# Values estimated by a neural network for materials that may not exist

We ran ML-r2SCAN with HSE06 band edges on Eu on diamond(110) (remark: this method failed a lab check) and found that its electron barrier height is 3.92 eV. We ran ML-r2SCAN with HSE06 band edges on PtGe in contact with diamond(110) (remark: this method failed a lab check) and found that its electron barrier height is 4.27 eV. We ran ML-r2SCAN with HSE06 band edges on VPd3 on GaN(000-1) (remark: this method failed a lab check) and found that its electron barrier height is 1.36 eV. When CaAu5 in contact with GaN(0001) is calculated with ML-r2SCAN with HSE06 band edges (remark: this method failed a lab check), the electron barrier height is 1.06 eV. When RuSb in contact with In2AsP(001) is calculated with ML-r2SCAN with HSE06 band edges (remark: this method failed a lab check), the electron barrier height is -0.01 eV. We ran ML-r2SCAN with HSE06 band edges on ScIr2 in contact with Ge(001) (remark: this method failed a lab check) and found that its electron barrier height is 0.39 eV. We ran ML-r2SCAN with HSE06 band edges on TaAl3 in contact with c-BN(001) (remark: this method failed a lab check) and found that its electron barrier height is 2.99 eV. We ran ML-r2SCAN with HSE06 band edges on NbAl3 in contact with InGaP2(110) (remark: this method failed a lab check) and found that its electron barrier height is 0.68 eV.